Machine-learning estimates, not calculations

Compound  Functional  Remark  Work of separation [J/m²]
orthorhombic MoGe2(101)/monoclinic Ta2O5(110) stack  estimated r2SCAN+rVV10  this method failed a lab check: work of separation  1.44
R-3c GaF3(0001) on R-3 Y6WO12(10-11)  estimated r2SCAN+rVV10  -  1.37
D03-ordered Fe3Al(100)/tetragonal Cu2HgGeS4(001) stack  estimated r2SCAN+rVV10  this method failed a lab check: work of separation  2.84
tetragonal Nb5Se4(110)/hexagonal SrAgP(10-10) stack  estimated r2SCAN+rVV10  this method failed a lab check: work of separation  0.58
monoclinic Co2Al9(101)/tetragonal Hf2Si(211) stack  estimated r2SCAN+rVV10  -  3.36
Pm-3m VTc(111) on Fm-3m BaF2(111)  estimated r2SCAN+rVV10  this method failed a lab check: work of separation  1.5
tetragonal Co2B(110)/bct In(001) stack  estimated r2SCAN+rVV10  -  3.12
cubic LaRh2(111)/monoclinic HfSe3(001) stack  estimated r2SCAN+rVV10  this method failed a lab check: work of separation  1.89
cubic NaF(100)/NaCl-type KH(110) stack  estimated r2SCAN+rVV10  -  0.32
orthorhombic YGe3(001)/cubic VN(100) stack  estimated r2SCAN+rVV10  -  1.44
hexagonal VB2(10-12)/zircon-type HfSiO4(110) stack  estimated r2SCAN+rVV10  this method failed a lab check: work of separation  1.16
P63/mmc AlTi4N3(0001) on Im-3m V(110)  estimated r2SCAN+rVV10  -  5.01
cubic Mg2Si(111)/cubic BP(110) stack  estimated r2SCAN+rVV10  -  0.86
I4/mmm In(101) on I4/mmm Ba2ZrS4(110)  estimated r2SCAN+rVV10  this method failed a lab check: work of separation  0.52
rutile-type IrO2(110)/B1 NdS(100) stack  estimated r2SCAN+rVV10  -  3.11
P-3m1 HfS2(0001) on P63mc GaN(10-10)  estimated r2SCAN+rVV10  -  0.45
P-4m2 CdZnTe2(100) [zincblende (110)] on Fm-3m NaCl(110)  estimated r2SCAN+rVV10  -  0.23
film of Ce(111) on NiGe(111)  estimated r2SCAN+rVV10  this method has passed no lab check, and failed one on pairs that react  2.87
body-centered cubic Na(110)/rhombohedral CuRhO2(10-14) stack  estimated r2SCAN+rVV10  this method failed a lab check: work of separation  2.78
hexagonal NiSb(10-10)/tetragonal Pd4S(100) stack  estimated r2SCAN+rVV10  -  2.81
cubic YPt3(111)/orthorhombic Ag3Sn(001) stack  estimated r2SCAN+rVV10  -  2.62
film of Pt3Sn(111) on Ta2B(101)  estimated r2SCAN+rVV10  this method has passed no lab check, and failed one on pairs that react  4.37
film of Al(001) on Sr-terminated SrMoO3(001)  estimated r2SCAN+rVV10  this method has passed no lab check, and failed one on pairs that react  0.94
skutterudite IrAs3(110)/NaCl-type LiI(110) stack  estimated r2SCAN+rVV10  -  0.76
tetragonal CuAl2(211)/ε-GaSe(0001) stack  estimated r2SCAN+rVV10  this method failed a lab check: work of separation  0.43
hexagonal MoN(11-20)/hexagonal TaS2(0001) stack  estimated r2SCAN+rVV10  -  1.79
cubic LuMg(110)/tetragonal Ba2ZnN2(110) stack  estimated r2SCAN+rVV10  this method failed a lab check: work of separation  2.14
tetragonal V3B2(110)/hexagonal LaBr3(10-10) stack  estimated r2SCAN+rVV10  this method failed a lab check: work of separation  1.19
film of Pt3Sn(111) on PbWO4(101)  estimated r2SCAN+rVV10  this method failed a lab check: a work of adhesion's change between two substrates  0.75
tetragonal Mo2N(001)/cubic RuSe2(100) stack  estimated r2SCAN+rVV10  this method failed a lab check: work of separation  2.21
P21/m Nb2Se3(10-1) on P41212 SiO2(100)  estimated r2SCAN+rVV10  this method failed a lab check: work of separation  1.14
ε-Ni3N(0001)/cubic LaRu2(111) stack  estimated r2SCAN+rVV10  -  3.43